Within ML-DFT (r2SCAN), Zr4Si3SbTeS3 (space group P-4m2) is found to have a bulk modulus B of 101 GPa.
Within ML-r2SCAN+rVV10, amorphous Ge25Si7Te50S18 (remark: a learned potential made the glass) is found to have a Young's modulus (Y) of 20.0 GPa.
B vacancy in Ba6CaHf(BO3)6 (space group R-3) was studied in ML-hybrid DFT (HSE06) (remark: further charges may be stable), where its (+/0) CTL above the VBM equals 1.65 eV.
AgVF8 (space group P-4m2) was studied in ML-r2SCAN+rVV10, where its estimated energy gap equals 1.06 eV.
Within ML-r2SCAN+rVV10 with HSE06 band edges, P63/mmc Tb(10-11) on Pmc21 AlInN2(100) [wurtzite (11-20)] (remark: this method failed a lab check; 4f levels left out) is found to have an n-SBH of 0.52 eV.
CuSi2 (space group P-3) was studied in ML-DFT (r2SCAN), where its direction-averaged coefficient of linear thermal expansion (CLTE) at 300 K equals 11.4 ppm/°C.
Within ML-r2SCAN+rVV10 with HSE06 band edges, Nb3Pt (111) (Pm-3n) on top of Cu2CdSnS4 (001) (I-42m) (remark: this method failed a lab check) is found to have an n-SBH of 0.47 eV.
Within ML-DFT (r2SCAN), the Ti3C4(001) surface (space group P4/m) is found to have an E_surf of 1.67 J/m2.
amorphous Ge45Si12Te30Se13 was studied in ML-r2SCAN+D3 (remark: a learned potential made the glass), where its estimated band gap (tail states excluded) equals 1.14 eV.
Within ML-DFT (r2SCAN), Ba2Pt2Ga (space group C2/m) is found to have a shear modulus μ of 15.9 GPa.
SrSn3In2 (space group C2/m) was studied in ML-DFT (r2SCAN), where its shear modulus μ equals 13.0 GPa.
Within ML-r2SCAN with HSE06 band edges, C substituting for Sb in RhSb2 (space group P21/c) (remark: further charges may be stable) is found to have a (+/0) CTL above the VBM of 0.15 eV.